# ML estimates for known or invented materials (not first-principles results)

When Ti4GeSiC2 [P-6m2] is calculated with ML-r2SCAN meta-GGA, the reflectance (450 nm) is 47.8 %.
We ran ML-r²SCAN+rVV10 on GeInAs [C2/m] and found that its reflectance (450 nm) is 46.1 %.
We ran ML-r²SCAN+rVV10 on La6In2GdF [Fm-3m] and found that its reflectance (450 nm) is 56.4 %.
We ran ML-r2SCAN meta-GGA on SrPdPt2Sb4 [R-3m] and found that its reflectance (450 nm) is 48.0 %.
When BaCo2As4 [Fddd] is calculated with ML-r2SCAN meta-GGA, the reflectance (450 nm) is 43.1 %.
We ran ML-r2SCAN meta-GGA on Y2MnGe2 [P4/mbm] and found that its reflectance (450 nm) is 44.8 %.
We ran ML-r2SCAN meta-GGA on Sc3Ru3Ge2P [P-62m] and found that its reflectance (450 nm) is 48.1 %.
We ran ML-r2SCAN meta-GGA on LaAg3Ge4O12 [Im-3] and found that its reflectance (450 nm) is 17.8 %.
When Sb5Ge3O [P6_3/mcm] is calculated with ML-r2SCAN meta-GGA, the reflectance (450 nm) is 58.8 %.
We ran ML-r2SCAN meta-GGA on TiVZr2 [Immm] and found that its reflectance (450 nm) is 52.9 %.
When Pd6PtAg [Fm-3m] is calculated with ML-r2SCAN meta-GGA, the reflectance (450 nm) is 64.5 %.
When Cu3Zn2Si8 [Cmmm] is calculated with ML-r2SCAN meta-GGA, the reflectance (450 nm) is 58.9 %.